These calculated values have been blurred a little, so none is exact

Formula & Symmetry & Case & Method & Result \\
\hline
aluminum nitride & - & Ga$_\text{Al}$-O$_\text{N}$ & approximate DFT-HSE06 & binding energy (positive if they attract) (between neutral defects) 0.4 eV \\
Si2N2O & Cmc21 & Ge migration by the interstitial mechanism, orthorhombic, charge +2 & approximate DFT-r2SCAN & migration barrier (along [0 0 1]) 0.75 eV \\